All results below come from a machine-learned surrogate that estimates what the named method would give; none is a calculation or measurement. Some random noise has been added.

What does ML-estimated r2SCAN give for the segregation energy of vanadium at an interstitial site at the junction of Mo3Ge (A15) and Si(001) (remark: an idealized interface)? -2.8 eV.
For Pd_i–Cu_i in CdTe, we find the ML-estimated HSE06 pair binding energy (neutral pair from neutral constituents, isolated defects minus complex) to be about 0.74 eV.
The best-site segregation energy (interface minus semiconductor interior) obtained with ML-estimated r2SCAN for a single Nb interstitial at the buried interface of YCu5-covered Si(110) (remark: an idealized interface) is -1.6 eV.
The ML-estimated r2SCAN number for the relaxed work of separation (cost per unit area of detaching the film, with the impurity on the more favourable face) of the Sn(100)/rock salt-type BaO(001) boundary decorated with F at an areal density of 4.4 nm^-2 (remark: not checked against measurements) is 0.9 J/m2.
What does ML-estimated r²SCAN+rVV10 give for the relaxed adhesion energy (work per area to split the interface, minimized over which surface keeps the impurity) of Sb(0001) bonded to CuAl2-type W2B(101) with a sheet density of 3.0e14 O atoms per cm² in between (remark: this method has passed no lab check, and failed one on pairs that react)? 1.3 J/m2.
Property: relaxed work of separation (cost per unit area of detaching the film, with the impurity on the more favourable face); system: TiN(001) in contact with rhombohedral trifluoride-type AlF3(01-12) across an interface containing 6.2 P atoms per square nanometre (remark: this method failed a lab check: a work of adhesion's change between two substrates); ML-estimated r²SCAN+rVV10 value: 0.2 J/m2.
This section concerns a defect pair of Hf in an interstitial position and a Ca-for-Cd substitution in cadmium(II) telluride, whose binding energy (energy released on pairing) for neutral defects in ML-estimated HSE06 is about 0.56 eV.
For the Cu$_{\mathrm{Si}}$-V$_{\mathrm{Si}}$ complex in zinc-blende Si$_{0.5}$Ge$_{0.5}$ (ordered alloy), we find the ML-estimated HSE06 E$_{bind}$ for neutral pair from neutral constituents (positive if bound) to be 1.5 eV.
For reference, the ML-estimated HSE06 binding energy (positive if they attract) (between neutral defects) for H on S's site next to Pd on W's site in 2H-WS2 (P63/mmc) is about 1.8 eV.
ML-estimated HSE06 puts the pair binding energy (positive if bound) for neutral defects for sulfur incorporated on the arsenic sublattice next to platinum incorporated on the indium sublattice in CuAu-I ordered In₀.₅Ga₀.₅As (compositionally ordered alloy) at about 0.42 eV.
What does ML-estimated HSE06 give for the binding energy E$_b$ (positive = bound) for neutral pair from neutral constituents of Ca on Ge's site next to interstitial Ru in zinc-blende SiGe (F-43m, an ordered alloy)? 2.6 eV.
With exchange and correlation described by ML-estimated r2SCAN, the work of separation (relaxed, with the impurity staying on whichever surface gives the lower energy) for the Mo(110)/ζ-Fe2N-type W2C(111) interface with an amount of N equivalent to 0.86 ML (remark: not checked against measurements) is 3.3 J/m2.
Based on ML-estimated HSE06, the pairing energy (neutral defects, > 0 is attractive) for Al_Si–Au_Si in Si is estimated at 0.8 eV.
According to ML-estimated r2SCAN, the interface segregation energy for F at an interstitial site at the interface between TaB2 and Si(001) (remark: an idealized interface) equals -1.2 eV.
